| formula | space group | case | functional | remark | result |
|---|---|---|---|---|---|
| Sr3GeBr2 | Immm | - | ML-r2SCAN meta-GGA | - | isotopically pure average lattice thermal conductivity at 300 K (r2SCAN, BTE) 1.31 W/(m·K) |
| Na4ZnN6H12 | C222_1 | - | ML-r2SCAN meta-GGA | - | predicted bandgap energy 2.55 eV |
| Si–As–Te glass (19 at.% Si, 22 at.% As and 59 at.% Te) | - | - | ML-r²SCAN+D3 | a learned potential made the glass | predicted bandgap energy with band tails omitted 1.19 eV |
| hexagonal Ta4AlC3(0001) contact on marcasite-type OsSb2(010) | - | - | ML-r²SCAN+rVV10 with HSE06 band edges | this method failed a lab check | Schottky barrier height for electrons 0.02 eV |
| In2MoNiO6 | P2_1/c | temperature: 300 K | ML-r²SCAN+U | - | lattice thermal conductivity without isotope scattering 3.20 W/(m·K) |
| In0.9375Ga0.0625As0.6875P0.3125/InP0.5625Sb0.4375 heterojunction, strained to InP (001) | - | - | ML-HSE06+SOC | this method failed a lab check | conduction band lineup (second layer measured from the first layer) 0.36 eV |
| Sr3Mn/Al2O3 gate stack | - | - | ML-r2SCAN meta-GGA | a learned potential made the glass; this method failed a lab check | WF_eff 3.29 eV |
| ZnCdSi2As4 | I-4 | praseodymium incorporated on the cadmium sublattice (Pr_Cd) | an ML model of the study of a defect (r²SCAN, against HSE06's band edges) | further charges may be stable | defect formation energy for a midgap Fermi level, minimized over the allowed atomic chemical potentials 2.41 eV |
| Co4AlGeO8 | P213 | (100) surface | ML-r2SCAN meta-GGA | - | ionization potential 4.86 eV |
| Pt2Sn3 on H-terminated diamond(001) | - | - | ML-r2SCAN meta-GGA | - | γ_int 0.97 J/m² |
| InSr2As2F | I-42d | (110) facet | ML-r²SCAN+rVV10 | - | surface energy per unit area 0.76 J/m² |
| Ti13Mg2B4O2F3 | P3m1 | - | ML-r2SCAN meta-GGA | - | predicted bandgap energy 0.00 eV |
| Al4Sb3As | P-43m | - | ML-r²SCAN+rVV10 | - | shear modulus μ 34.7 GPa |
| Ga2ZnPt | Cmmm | (010) facet | ML-r2SCAN meta-GGA | - | vacuum work function 4.39 eV |
| Sc3In5S12 | P-1 | Sc and In on each other's sites, charge: 0 | ML-r2SCAN meta-GGA | - | site-exchange energy for two neighboring atoms -0.05 eV |
| MoLa3Ba3Se6O6 | C2/m | (11-1) facet | ML-RPBE | - | RPBE-calculated hydrogen adsorption energy ΔE_H* -0.08 eV |
| interface between Si0.9Er0.1O1.67N0.19 and 4H-SiC | - | - | ML-r²SCAN with hybrid band edges | a learned potential made the glass; this method failed a lab check; 4f levels left out | conduction band lineup (insulator measured from the semiconductor) 2.59 eV |
| In0.9375Ga0.0625As/In0.625Al0.0625Ga0.3125As heterojunction, strained to InP (001) | - | - | ML-HSE06+SOC | this method failed a lab check | conduction band lineup (second layer measured from the first layer) 0.16 eV |
| SmSbTe2O8 | P2_12_12_1 | - | ML-r²SCAN+U | - | shear modulus μ 36.8 GPa |
| V2HfBa3O9 | Pnc2 | - | ML-r²SCAN+U and HSE06 | - | high-frequency relative permittivity 4.94 |
| Ag2ZnF5 | Cmcm | - | ML-r2SCAN meta-GGA | - | bulk elastic modulus 67 GPa |
| IrPdP | P6_3/m | - | ML-HSE06 hybrid DFT | - | predicted bandgap energy 0.00 eV |
| Au2Bi on Ge(110) | - | - | ML-r²SCAN with HSE06 band edges | this method failed a lab check | Schottky barrier height for electrons 0.68 eV |
| Pm-3m Sc3InN(100) on Pnma Ca2Si(001) | - | - | ML-r²SCAN+rVV10 | this method failed a lab check | work of separation per unit area 1.44 J/m² |